Neural-network predictions for materials that may not exist

Formula & Theory & Remark & Threshold voltage shift ΔV$_{th}$ [V] \\
\hline
a-SiO$_{2}$/a-HfO$_{2}$ interface with B–Li oxide interlayer (cation ratio 50:50) & ML-r2SCAN meta-GGA & a learned potential made the glass; this method failed a lab check; the HfO2 is largely crystalline & -0.71 \\
a-SiO$_{2}$/a-HfO$_{2}$ interface with La–Ta oxide interlayer (cation ratio 75:25) & ML-r2SCAN meta-GGA & a learned potential made the glass; this method failed a lab check; the HfO2 is largely crystalline & -0.50 \\
amorphous SiO2/HfO2 with an oxide layer of 50% Ta and 50% Nb & ML-r2SCAN meta-GGA & a learned potential made the glass; this method failed a lab check; the HfO2 is largely crystalline & -0.22 \\
a-SiO$_{2}$/a-HfO$_{2}$ interface with Ta–B oxide interlayer (cation ratio 75:25) & ML-r2SCAN meta-GGA & a learned potential made the glass; this method failed a lab check; the HfO2 is largely crystalline & -0.21 \\
a-SiO$_{2}$/a-HfO$_{2}$ interface with Nd–C oxide interlayer (cation ratio 75:25) & ML-r2SCAN meta-GGA & a learned potential made the glass; this method failed a lab check; the HfO2 is largely crystalline & -0.53 \\
amorphous SiO2/HfO2 with an oxide layer of 50% Nd and 50% Mg & ML-r2SCAN meta-GGA & a learned potential made the glass; this method failed a lab check; the HfO2 is largely crystalline & -0.49 \\
amorphous SiO2/HfO2 with an oxide layer of 75% In and 25% B & ML-r2SCAN meta-GGA & a learned potential made the glass; this method failed a lab check; the HfO2 is largely crystalline & -0.13 \\
a-SiO$_{2}$/a-HfO$_{2}$ interface with Ga–Pm oxide interlayer (cation ratio 75:25) & ML-r2SCAN meta-GGA & a learned potential made the glass; this method failed a lab check; the HfO2 is largely crystalline & -0.10 \\
amorphous SiO2/HfO2 with an oxide layer of 75% Th and 25% Pr & ML-r2SCAN meta-GGA & a learned potential made the glass; this method failed a lab check; the HfO2 is largely crystalline & -0.44 \\
amorphous SiO2/HfO2 with an oxide layer of 50% Dy and 50% Ta & ML-r2SCAN meta-GGA & a learned potential made the glass; this method failed a lab check; the HfO2 is largely crystalline & -0.18 \\
amorphous SiO2/HfO2 with an oxide layer of 75% W and 25% Ho & ML-r2SCAN meta-GGA & a learned potential made the glass; this method failed a lab check; the HfO2 is largely crystalline & -0.18 \\
amorphous SiO2/HfO2 with an oxide layer of 75% B and 25% Eu & ML-r2SCAN meta-GGA & a learned potential made the glass; this method failed a lab check; the HfO2 is largely crystalline & -0.27 \\
a-SiO$_{2}$/a-HfO$_{2}$ interface with Tb–Zr oxide interlayer (cation ratio 50:50) & ML-r2SCAN meta-GGA & a learned potential made the glass; this method failed a lab check; the HfO2 is largely crystalline & -0.25 \\
a-SiO$_{2}$/a-HfO$_{2}$ interface with Gd–La oxide interlayer (cation ratio 75:25) & ML-r2SCAN meta-GGA & a learned potential made the glass; this method failed a lab check; the HfO2 is largely crystalline & -0.51 \\
a-SiO$_{2}$/a-HfO$_{2}$ interface with C–Th oxide interlayer (cation ratio 75:25) & ML-r2SCAN meta-GGA & a learned potential made the glass; this method failed a lab check; the HfO2 is largely crystalline & -0.58 \\
a-SiO$_{2}$/a-HfO$_{2}$ interface with Ba–Tl oxide interlayer (cation ratio 50:50) & ML-r2SCAN meta-GGA & a learned potential made the glass; this method failed a lab check; the HfO2 is largely crystalline & -1.28 \\
a-SiO$_{2}$/a-HfO$_{2}$ interface with Be–V oxide interlayer (cation ratio 75:25) & ML-r2SCAN meta-GGA & a learned potential made the glass; this method failed a lab check; the HfO2 is largely crystalline & 0.09 \\
a-SiO$_{2}$/a-HfO$_{2}$ interface with Ba–Nd oxide interlayer (cation ratio 75:25) & ML-r2SCAN meta-GGA & a learned potential made the glass; this method failed a lab check; the HfO2 is largely crystalline & -1.20 \\
a-SiO$_{2}$/a-HfO$_{2}$ interface with La–Te oxide interlayer (cation ratio 75:25) & ML-r2SCAN meta-GGA & a learned potential made the glass; this method failed a lab check; the HfO2 is largely crystalline & -0.62 \\
amorphous SiO2/HfO2 with an oxide layer of Ga, at 3.6×10¹⁴ cations/cm² & ML-r2SCAN meta-GGA & a learned potential made the glass; this method failed a lab check; the HfO2 is largely crystalline & 0.13 \\
(Ge,Nb)O$_{x}$-inserted amorphous SiO$_{2}$/HfO$_{2}$ at a cation dose of 10.9×10¹⁴ cm⁻² (50% Ge, 50% Nb) & ML-r2SCAN meta-GGA & a learned potential made the glass; this method failed a lab check; the HfO2 is largely crystalline & -0.15 \\
a-SiO$_{2}$/a-HfO$_{2}$ interface with Mg–Ta oxide interlayer (cation ratio 75:25) & ML-r2SCAN meta-GGA & a learned potential made the glass; this method failed a lab check; the HfO2 is largely crystalline & -0.26 \\
amorphous SiO2/HfO2 with an oxide layer of 50% Ho and 50% P & ML-r2SCAN meta-GGA & a learned potential made the glass; this method failed a lab check; the HfO2 is largely crystalline & -0.30 \\
a-SiO$_{2}$/a-HfO$_{2}$ interface with Be–In oxide interlayer (cation ratio 50:50) & ML-r2SCAN meta-GGA & a learned potential made the glass; this method failed a lab check; the HfO2 is largely crystalline & -0.04 \\